Machine-learning estimates, not calculations

orthorhombic PtGe(001) grown on hexagonal MoN(10-10)
functional: estimated r2SCAN+rVV10
work of separation: 2.26 J/m²

hexagonal TaB2(0001) grown on cubic ZrMo2(111)
functional: estimated r2SCAN+rVV10
work of separation: 6.6 J/m²

cubic LuPd(110) grown on rhombohedral AlF3(0001)
functional: estimated r2SCAN+rVV10
remark: this method failed a lab check: work of separation
work of separation: 1.61 J/m²

P63/mmc Sr(10-10) on F-43m BeSe(111)A
functional: estimated r2SCAN+rVV10
remark: this method failed a lab check: work of separation
work of separation: 1.11 J/m²

monoclinic TaAs2(10-1) grown on hexagonal CdSe(10-10)
functional: estimated r2SCAN+rVV10
remark: this method failed a lab check: work of separation
work of separation: 0.62 J/m²

hexagonal Sm(0001) grown on cubic PdCu3(100)
functional: estimated r2SCAN+rVV10
work of separation: 3.3 J/m²

Pb(001) deposited on TaC(001)
functional: estimated r2SCAN+rVV10
remark: this method has passed no lab check, and failed one on pairs that react
work of separation: 0.98 J/m²

orthorhombic Pt2Ge3(201) grown on tetragonal K2PdCl4(201)
functional: estimated r2SCAN+rVV10
remark: this method failed a lab check: work of separation
work of separation: 0.52 J/m²